# Machine-learning estimates

In0.5Al0.5P/AlAs0.875P0.125 heterojunction (substrate: AlAs0.8125Sb0.1875(001)) / ML-HSE06+SOC (remark: this method failed a lab check) / band offset CBM(AlAs0.875P0.125) − CBM(In0.5Al0.5P): -0.06 eV
largely disordered ReSr/a-HfO2 gate stack / ML-r²SCAN (remark: a learned potential made the glass) / unrelaxed Wad: 3.14 J/m²
LuSc2O4I [P4/mmm] / ML-r²SCAN / modulus of rigidity: 44.4 GPa
monolayer arsenene/HfTe2 interface / ML-r²SCAN+rVV10 / work per unit area to rigidly separate the interface: 0.22 J/m²